This document contains no calculations or measurements, only machine-learned estimates of what each named method would give. Some random noise has been added.

The surrogate r2SCAN+rVV10 result for the relaxed work of adhesion of a film of Rh(111) on baddeleyite-structured ZrO2(-111) with Al impurities at 6.8e14 cm⁻² at the interface (remark: this method failed a lab check: a work of adhesion's change between two substrates) is 1.7 J/m².
With surrogate r2SCAN+rVV10, the work of adhesion (energy per area to part the interface into relaxed surfaces, leaving the impurity where the energy is lower) for the TiAl(101)/baddeleyite-structured HfO2(111) junction incorporating an amount of S equivalent to 0.86 ML (remark: this method failed a lab check: a work of adhesion's change between two substrates) is 0.47 J/m².
Surrogate r2SCAN | Bi(0001) bonded to NiSi(210) with B at an areal density of 5.7 nm^-2 in between (remark: not checked against measurements) | relaxed work of separation (impurity left on the energetically preferred surface) | 0.6 J/m²
This section concerns the Zn(0001)/NbB(111) stack with B at 6.1 atoms per nm² between the layers (remark: this method has passed no lab check, and failed one on pairs that react), whose relaxed adhesion energy (work per area to split the interface, minimized over which surface keeps the impurity) in surrogate r2SCAN+rVV10 is 2.0 J/m².
Surrogate r2SCAN predicts the relaxed separation work for the Nb(110)/SnO2(100) boundary decorated with P impurities at 5.5e14 cm⁻² (remark: not checked against measurements) to be 1.8 J/m².
In this work, the separation energy per unit area (after relaxation, impurity kept on the side that minimizes the energy) for the TiN(001)/polar orthorhombic hafnia-structured ZrO2(210) stack with 0.35 ML of C between the layers (remark: this method failed a lab check: a work of adhesion's change between two substrates) at the surrogate r2SCAN+rVV10 level is 0.9 J/m².
Surrogate r2SCAN+rVV10 predicts the relaxed interfacial work of separation for Cr(110) bonded to TiB(210) with F at a dose of 2.6e14 cm^-2 in between (remark: this method has passed no lab check, and failed one on pairs that react) to be about 3.3 J/m².
The surrogate r2SCAN value of the relaxed work of separation (cost per unit area of detaching the film, with the impurity on the more favourable face) for Sc(0001)/Si2N2O(110) with a sheet density of 3.0e14 O atoms per cm² between film and substrate (remark: not checked against measurements) is 2.21 J/m².
For the CuAu(101)/tetragonal zirconia-structured ZrO2(001) boundary decorated with 11.6 F atoms per square nanometre (remark: this method failed a lab check: a work of adhesion's change between two substrates), the surrogate r2SCAN+rVV10 relaxed interfacial work of separation is 1.7 J/m².
In the surrogate r2SCAN description of the Sn(100)/Co-ended CoSi(111) junction incorporating Cl at a dose of 1.4e15 cm^-2 (remark: not checked against measurements), the separation energy per unit area (after relaxation, impurity kept on the side that minimizes the energy) is 0.6 J/m².
Here the work of separation (relaxed separated slabs minus the joined interface, per unit area, with the impurity on its preferred side) for the interface between Pb(111) and MgF2(110) containing 3.8 atoms/nm² of Mn (remark: this method failed a lab check: a work of adhesion's change between two substrates) is given by surrogate r2SCAN+rVV10 as 0.44 J/m².
We consider an interface holding F at 1.06 monolayer coverage between Sb(0001) and ZrO2-ended BaZrO3(001) (remark: not checked against measurements), for which the surrogate r2SCAN relaxed work of separation is about 0.7 J/m².
